Learned estimates of DFT results

| compound | functional | remark | Young's modulus [GPa] |
|---|---|---|---|
| Fe-Zr-B-Al metallic glass (29 at.% Zr, 11 at.% B and 8 at.% Al, balance Fe) | ML-r2SCAN meta-GGA | a learned potential made the glass; the modulus is about 15% above a fully relaxed glass's | 113 |
| amorphous hafnium lanthanum niobium oxide (Hf0.56La0.26Nb0.18O1.96) | ML-r2SCAN+rVV10 | a learned potential made the glass | 112 |
| amorphous Si86Ga14 oxynitride with 80% N | ML-r2SCAN+rVV10 | a learned potential made the glass | 210 |
| amorphous germanium aluminum magnesium oxide (Ge0.7Al0.17Mg0.13O1.785) | ML-r2SCAN+rVV10 | a learned potential made the glass | 72 |
| a-SiCaON (30.8 at.% Si, 8.2 at.% Ca, 43.3 at.% O and 17.7 at.% N) | ML-r2SCAN+rVV10 | a learned potential made the glass | 102 |
| amorphous titanium aluminum lanthanum zinc oxide (Ti0.53Al0.22La0.16Zn0.09O1.72) | ML-r2SCAN+rVV10 | a learned potential made the glass | 116 |
| a-Se-Te-Ge (22 at.% Te and 21 at.% Ge, balance Se) | ML-r2SCAN+rVV10 | a learned potential made the glass | 15.0 |
| Y-Si metallic glass (37 at.% Si, balance Y, 2.236 g/cc) | ML-r2SCAN+rVV10 | a learned potential made the glass | 74 |
| a-Se-P (18 at.% P, balance Se) | ML-r2SCAN+rVV10 | a learned potential made the glass | 13.0 |
| amorphous Ta74B21Ti5 | ML-r2SCAN meta-GGA | a learned potential made the glass; the modulus is about 15% above a fully relaxed glass's | 186 |
| amorphous niobium gallium titanium oxide (Nb0.56Ga0.31Ti0.13O2.125) | ML-r2SCAN+rVV10 | a learned potential made the glass | 79 |
| amorphous Ti/Hf-doped SiO2 (7 cation % Ti and 6 cation % Hf) | ML-r2SCAN+rVV10 | a learned potential made the glass | 66 |
| amorphous gallium lanthanum tungsten zinc oxide (Ga0.27La0.27W0.23Zn0.23O1.73) | ML-r2SCAN+rVV10 | a learned potential made the glass | 69 |
| amorphous tantalum aluminum titanium oxide (Ta0.4Al0.31Ti0.29O2.045) | ML-r2SCAN+rVV10 | a learned potential made the glass | 111 |
| a-SiHfON (29 at.% Si, 8.2 at.% Hf, 39.6 at.% O and 23.2 at.% N) | ML-r2SCAN+rVV10 | a learned potential made the glass | 129 |
| amorphous Si47Al36Ge17 oxide | ML-r2SCAN+rVV10 | a learned potential made the glass | 76 |
| a-Zr-Si-Nb-O (cation ratio Zr:Si:Nb = 91:6:3) | ML-r2SCAN+rVV10 | a learned potential made the glass | 135 |
| a-Ge-Te-Se (33 at.% Te and 14 at.% Se, balance Ge) | ML-r2SCAN+rVV10 | a learned potential made the glass | 32.3 |
| amorphous S88Zr12 oxide | ML-r2SCAN+rVV10 | a learned potential made the glass | 46.9 |
| amorphous Zn57La17Al15Sn11 oxide | ML-r2SCAN+rVV10 | a learned potential made the glass | 97 |
| amorphous Al96La4 oxide | ML-r2SCAN+rVV10 | a learned potential made the glass | 153 |
| a-S-Te-Ge (26 at.% Te and 16 at.% Ge, balance S) | ML-r2SCAN+rVV10 | a learned potential made the glass | 15.2 |
| amorphous In19Ge4S77 | ML-r2SCAN+rVV10 | a learned potential made the glass | 22.1 |
| a-Se-Ag-As (28 at.% Ag and 22 at.% As, balance Se) | ML-r2SCAN+rVV10 | a learned potential made the glass | 28.5 |
| amorphous C46H54 at 1.716 g/cm³ | ML-r2SCAN+rVV10 | a learned potential made the glass | 88 |
| amorphous tantalum barium phosphorus oxide (Ta0.59Ba0.31P0.1O2.035) | ML-r2SCAN+rVV10 | a learned potential made the glass | 60 |
| amorphous La-doped Sc2O3 (18 cation % La) | ML-r2SCAN+rVV10 | a learned potential made the glass | 123 |
| amorphous Co83Mg17 | ML-r2SCAN meta-GGA | a learned potential made the glass; the modulus is about 15% above a fully relaxed glass's | 124 |
| Co-B-Si metallic glass (10 at.% B and 5 at.% Si, balance Co) | ML-r2SCAN meta-GGA | a learned potential made the glass; the modulus is about 15% above a fully relaxed glass's | 164 |
| amorphous Fe41B51Na4Nb4 | ML-r2SCAN meta-GGA | a learned potential made the glass; the modulus is about 15% above a fully relaxed glass's | 211 |
| a-SiMgON (35.7 at.% Si, 4 at.% Mg, 30.2 at.% O and 30.2 at.% N) | ML-r2SCAN+rVV10 | a learned potential made the glass | 160 |
| amorphous Si65P25Co10 oxide | ML-r2SCAN+rVV10 | a learned potential made the glass | 62 |